Estimates, from a fitted model

Columns: ML-estimated θ_D [K]; ML-estimated mean atomic volume [Å³]; ML-estimated indentation hardness [HV]; ML-estimated thermal conductivity [W/(m K)]
Li0.88Nb3O0.92N3.08 = 460 10.63 1500 19.4
CdSbF5 = 220 15.34 170 0.80
K0.96Cs0.04Co2S2 = 280 18.78 240 2.57
Ca2Pt = 210 27.3 210 43.9
Sr4Cr3O10 = 470 12.35 900 2.42
YbTlPt4 = 210 17.79 480 11.3
Zn2Si = 410 17.36 610 8.5
CdSnSb2 = 200 33.9 220 3.41
AlNbRh2 = 340 14.67 800 16.9
Y2MnCr4Si2C3 = 520 13.03 798 7.3
Ho2Al3Cu2Sb3 = 270 21.9 370 17.8
BaNi2Sb2 (I4/mmm, #139) = 210 22.6 310 14.8
LaCu0.08K0.32Te2 = 170 33.9 190 1.48
Li0.25Yb0.75 = 130 35.2 40 7.2
LaGa = 250 27.9 280 6.2
YCo2B2C = 530 10.87 1100 25.3
Ta4ZnSe8 = 220 21.5 400 1.45
Cd0.04Fe0.96CO3 (R-3c, #167) = 500 9.89 340 3.90
Sr2CuSe0.7Mo0.3O6 = 380 12.86 634 1.97
Ru0.84Ti0.16Zn2 (Fd-3m, #227) = 350 14.08 516 13.9
Mg3Co(OH)6I2 = 320 13.05 280 2.39
Sr2PrO = 170 37.4 130 7.5
RbTbO2 = 350 17.32 430 3.23
KIr2Ge2 = 220 19.84 529 13.2